Neither calculated nor measured, every value below is a machine-learned model's estimate of what the named method would find. Some random noise has been added.

The ML-predicted HSE06 value of the pair binding energy (neutral charge states, negative if unbound) for an added Mn atom on top of the layer directly beside a single Ru adatom in monolayer MoS2 is 2.0 eV.
If you need the association energy (energy released on pairing, with all species neutral) for the Cd_Te substitutional defect immediately neighbouring Co substituting for Te in monolayer MoTe2, ML-predicted HSE06 gives 0.79 eV.
At the ML-predicted HSE06 level, the pair binding strength (energy by which the neutral pair lies below its separate neutral constituents) for the nearest-neighbour pair of interstitial Ta and the In_B substitutional defect in cubic BN is 0.9 eV.
The predicted defect-defect binding energy for Nb substituting for Sn next to Co substituting for Sn in SnO2 (remark: all defects neutral), using ML-predicted HSE06, is 2.65 eV.
Property: neutral-pair binding energy; system: an extra vanadium atom between lattice sites with an interstitial Pt atom as its nearest neighbour in zinc-blende GaP; ML-predicted HSE06 value: 1.22 eV.
Here the pairwise binding energy for the first-neighbour pair formed by an interstitial W atom and N on the O sublattice in fluorite CeO2 (remark: all defects neutral) is given by ML-predicted HSE06 as about 2.3 eV.
